Neural-network predictions for possibly hypothetical materials (not first-principles results).

| Compound | Symmetry | Functional | Result |
|---|---|---|---|
| Y2CuAu6 | Amm2 | ML-DFT (r2SCAN) | absorption cross section per particle volume (C_abs/V) for a small sphere immersed in water, 400 to 700 nm 22.9 μm²/μm³ |
| BaMgAg2Ga | Imm2 | ML-DFT (r2SCAN) | ρ × λ (best axis) 13.4 ×10⁻¹⁶ Ω m² |